ML-r2SCAN+rVV10 gives cubic Fr2NaSb [F-43m] an estimated energy band gap of 0.8 eV. ML-r2SCAN+U+rVV10 gives the (010) surface of C7H8N2O2 [P-1] (from the bulk band edges) an ionization potential of 5.4 eV. ML-r2SCAN meta-GGA gives amorphous Al2O3–Y2O3 (80 mol% Al2O3, 20 mol% Y2O3) (remark: a learned potential made the glass) an estimated gap with tail states of 4.2 eV. ML-r2SCAN meta-GGA gives CaMg14ZrZn15Ni9 [Pm] a compression modulus of 80 GPa. ML-r2SCAN+rVV10 gives the (114) facet of tetragonal AgAuO2 [I4_122] an ionization potential of 5.9 eV. ML-r2SCAN+rVV10 with HSE06 band edges gives O on S's site in YS2 [P21/c] (in the growth that favours it most) (remark: further charges may be stable) a formation energy for EF in the middle of the band gap of 1.5 eV. ML-r2SCAN meta-GGA gives Ca3PuS4 [Pmmm] an estimated energy band gap of 0.0 eV. ML-r2SCAN meta-GGA predicts that a neutral missing sodium atom (V_Na) in rhombohedral Na3PO4·3H2O [R3] (Na-rich conditions) has a formation energy E_f of 4.8 eV. ML-r2SCAN+rVV10 with HSE06 band edges gives NiAl(110) on top of Sr-terminated SrZrO3(101) an Ec − EF at the interface of 1.3 eV. ML-r2SCAN+rVV10 with HSE06 band edges gives Ce(001) on top of Hf-terminated SrHfO3(010) an Ec − EF at the interface of 1.1 eV. ML-r2SCAN with HSE06's shift predicts that amorphous Al49Si27Hf24 oxynitride with 50% N (remark: a learned potential made the glass; this method failed a lab check) has an estimated Tauc-plot optical bandgap of 4.1 eV. ML-r2SCAN+rVV10, quasi-harmonic to first order gives orthorhombic SbBrF2 [Pnma] an αV/3 at room temperature (r2SCAN) of 34 ppm/K. ML-r2SCAN meta-GGA gives the Sb–Zn antisite pair in triclinic Zn2(SbO4)(OH) [P-1] (charge: 0) a swap energy ΔE_swap for two nearby atoms of 2.9 eV. ML-r2SCAN meta-GGA gives tetragonal Sc3Ag2 [I4/mmm] a formation energy from the elements of -0.2 eV per atom. ML-r2SCAN meta-GGA gives rhombohedral ZnGeC [R-3m] a compression modulus of 94 GPa. ML-r2SCAN+rVV10 with HSE06 band edges gives an oxygen dopant on a sulfur site (O_S) in hexagonal Rb2S2 [P-62m] (in the growth limit that most favours this defect) (remark: further charges may be stable) a formation energy for EF in the middle of the band gap of 1.4 eV. ML-r2SCAN with HSE06 band edges gives an interstitial iridium atom (Ir_i) in monoclinic LiHo3Ge2O8F2 [C2/c] (in the growth limit that most favours this defect) (remark: further charges may be stable) a formation energy for EF in the middle of the band gap of 4.2 eV. ML-r2SCAN with HSE06 band edges gives Al on Si's site in La2Ti2SiO9 [C2/m] (remark: further charges may be stable) an acceptor ionization energy (-/0) of 0.9 eV. ML-r2SCAN meta-GGA predicts that the (010) facet of monoclinic Mg6SnO8 [P2/m] has a r²SCAN adsorption energy of H of 0.0 eV. ML-r2SCAN meta-GGA predicts that orthorhombic CaSi2Ni3Pt3 [Cmcm] has an estimated energy band gap of 0.0 eV. an ML model of a learned potential gives amorphous (MgO)0.93(Al2O3)0.07 a density ρ of 2.9 g/cm³. ML-r2SCAN meta-GGA predicts that orthorhombic Fr2AlGaCu2F12 [Amm2] has a hole eff. mass of 22 m₀. ML-HSE06 hybrid DFT predicts that Li vacancy in LiBTe2 [I-42d] (remark: further charges may be stable) has an acceptor ionization energy (-/0) of 0.1 eV. ML-r2SCAN meta-GGA gives the (011) facet of orthorhombic La5ZnSnNi2 [Cmcm] a surface energy γ of 0.8 J m⁻². ML-r2SCAN+rVV10 predicts that an orthorhombic LaLuO3(100)/ZnAg2(110) [Fd-3m] junction, lattice match 4 (remark: this method failed a lab check) has an ideal work of separation of 1.2 J m⁻². ML-r2SCAN meta-GGA predicts that monoclinic Ba2OF2 [C2/m] has a shear modulus of elasticity of 16 GPa. ML-r2SCAN+rVV10 predicts that amorphous Ge18Sb11Se71 (at.%) (remark: a learned potential made the glass) has an energy of formation of -0.1 eV per atom. ML-r2SCAN+rVV10 gives triclinic C9H13ClF2O2 [P-1] a hole eff. mass of 13 m₀. ML-r2SCAN+rVV10 gives a cubic Cu(100)/orthorhombic Ge2ON2(010) junction (remark: this method failed a lab check) an ideal work of separation of 2.1 J m⁻². ML-r2SCAN+rVV10 gives two-layer Au2Se3O10 (remark: this method failed a lab check) a W_sep of 0.40 J m⁻². ML-r2SCAN with HSE06 band edges gives the TaC/Ge(111) interface (remark: this method failed a lab check) an Ec − EF at the interface of 0.6 eV. ML-r2SCAN meta-GGA gives the VNi2Ga/Ge(110) interface an interfacial energy of 0.6 J m⁻².